Learned estimates of DFT results:

We ran ML-HSE06 hybrid DFT on orthorhombic BaSr$_3$Pt [#36] and found that its estimated bandgap is 0.00 eV. When N dissolved in Ta at 500 K is calculated with ML-r2SCAN meta-GGA, the Gibbs energy of GB segregation is -1.33 eV. We ran an ML model of a dielectric-dependent hybrid+SOC on PbTiO3/PbTi0.25Ge0.75O3 on CaZr0.5Ge0.5O3(001) (remark: this method failed a lab check) and found that its band offset CBM(PbTi$_{0.25}$Ge$_{0.75}$O$_3$) − CBM(PbTiO$_3$) is 0.17 eV. We ran ML-r2SCAN meta-GGA on amorphous Hf$_{0.28}$Sc$_{0.28}$Bi$_{0.24}$Al$_{0.2}$O$_x$ (remark: a learned potential made the glass) and found that its static dielectric constant is 19.7. We ran ML-r2SCAN meta-GGA on a neutral Cd vacancy defect in tetragonal CdSb$_2$O$_4$ [#135] (Cd-rich) and found that its defect formation energy is 5.26 eV. When Al0.75Ga0.25As0.75Sb0.25/GaAs0.8125P0.1875 on In0.475Al0.525As(110) is calculated with ML-HSE06+SOC (remark: this method failed a lab check), the band offset VBM(Al$_{0.75}$Ga$_{0.25}$As$_{0.75}$Sb$_{0.25}$) − VBM(GaAs$_{0.8125}$P$_{0.1875}$) is -0.15 eV. When 1L ZrS$_2$ in contact with Ta$_2$Se is calculated with ML-r2SCAN+rVV10, the unrelaxed work of adhesion is 0.43 J m-2. We ran ML-r2SCAN meta-GGA on Ca and La on each other's sites in CaLa4Mg3GaRh3 [Pm] (charge: 0) and found that its E$_f$ (close antisite pair) is -0.07 eV. We ran ML-r2SCAN meta-GGA on tetragonal CaIrPtSi$_2$ [#119] and found that its K$_0$ is 146 GPa. When amorphous Sb$_{0.46}$Se$_{0.31}$Te$_{0.23}$ is calculated with ML-r2SCAN+D3 (remark: a learned potential made the glass), the formation energy is -0.08 eV per atom. When 1L BiOBr in contact with Al (110) is calculated with ML-r2SCAN+rVV10, the unrelaxed work of adhesion is 0.31 J m-2. We ran ML-r2SCAN+rVV10 with HSE06 band edges on the tetragonal NbAs (001)/tetragonal Ba$_3$In$_2$O$_6$ (001) interface (remark: this method failed a lab check) and found that its electron injection barrier is -0.43 eV. When a Sr atom occupying a Ca lattice site in rhombohedral CaNi(CO$_3$)$_2$ [#148] is calculated with ML-r2SCAN with HSE06 band edges (remark: further charges may be stable), the donor level (+1/0) above E$_v$ is 0.76 eV. We ran ML-r2SCAN meta-GGA on SrZr3O4F6 [Fm-3m] and found that its static dielectric constant ε$_0$ is 16.4. When a Mg atom occupying a Ga lattice site in rhombohedral silver gallate (AgGaO$_2$) [#166] is calculated with ML-HSE06 hybrid DFT (remark: further charges may be stable), the acceptor ionization energy (0/-1) is 0.00 eV. We ran ML-r2SCAN with HSE06 band edges on a Hf$_5$Si$_3$ contact to H-terminated diamond (100) (remark: this method failed a lab check) and found that its electron injection barrier is 4.82 eV. We ran ML-r2SCAN with hybrid band edges on a-Sr$_{0.6}$Al$_{0.4}$O$_{1.2}$ on 1L MoS$_2$ (remark: a learned potential made the glass; this method failed a lab check) and found that its band offset CBM(Sr$_{0.6}$Al$_{0.4}$O$_{1.2}$) − CBM(MoS$_2$) is 3.45 eV. We ran ML-DD-RSH-CAM on a Si atom occupying a N lattice site in triclinic C$_{15}$H$_{18}$N$_2$O [#2] (remark: further charges may be stable) and found that its acceptor ionization energy (0/-1) is 4.03 eV. When tetragonal Th$_4$PdAg [#97] is calculated with ML-r2SCAN meta-GGA, the formation energy is -0.26 eV per atom. We ran ML-RPBE on an orthorhombic LaCo(010) slab [#63] and found that its ΔE_H (RPBE) is -0.56 eV. When an orthorhombic CsTlP$_2$S$_6$(011) slab [#26] (from the bulk band edges) is calculated with ML-r2SCAN+rVV10, the ionization energy is 5.52 eV. When Ca7Zr21AlCo7N36 [Cmcm] is calculated with ML-HSE06 hybrid DFT, the estimated bandgap is 0.22 eV. We ran ML-r2SCAN+rVV10 on bilayer CrCuP2Se6 (remark: this method failed a lab check) and found that its work of separation W$_{sep}$ is 0.274 J m-2. We ran an ML model of a dielectric-dependent hybrid+SOC on a β-AlIn$_{0.5}$Ga$_{0.5}$O$_3$/β-AlIn$_{0.25}$Ga$_{0.75}$O$_3$ heterostructure grown on β-Al$_{0.25}$Ga$_{1.75}$O$_3$(010) (remark: this method failed a lab check) and found that its band offset CBM(β-AlIn$_{0.25}$Ga$_{0.75}$O$_3$) − CBM(β-AlIn$_{0.5}$Ga$_{0.5}$O$_3$) is 0.62 eV. We ran ML-r2SCAN with HSE06 band edges on a ZrNi$_3$ contact to SiGe (110) (remark: this method failed a lab check) and found that its electron injection barrier is 0.58 eV. We ran ML-r2SCAN meta-GGA on monoclinic B$_5$C$_2$ [#9] and found that its isotropic average of the lattice thermal conductivity tensor at 300 K without isotopic disorder (phonon Boltzmann equation, r2SCAN meta-GGA) is 151 W/mK. When interstitial Ag in Ag3VS4 [P-43m] is calculated with ML-HSE06 hybrid DFT (remark: further charges may be stable), the donor level (+1/0) above E$_v$ is 1.00 eV. When the (001) surface of ScTaO4 [I41/a] (from the bulk band edges) is calculated with ML-HSE06 hybrid DFT, the ionization energy is 8.93 eV. When orthorhombic BeCd$_3$Sb$_8$ [#21] is calculated with ML-r2SCAN+rVV10, the shear modulus is 17.6 GPa. When 1L BiOBr in contact with 1T-TaSe$_2$ is calculated with ML-r2SCAN+rVV10, the unrelaxed work of adhesion is 0.23 J m-2. When monoclinic Sr$_2$Y$_2$Al$_9$Fe$_4$Si$_3$ [#12] is calculated with ML-r2SCAN meta-GGA, the electrical resistivity at 300 K is 73 μΩ-cm. When the tetragonal K$_2$PdCl$_4$ (201)/cubic KBr (110) heterointerface is calculated with ML-r2SCAN+rVV10 with HSE06 band edges, the band offset VBM(K$_2$PdCl$_4$) − VBM(KBr) is -0.20 eV.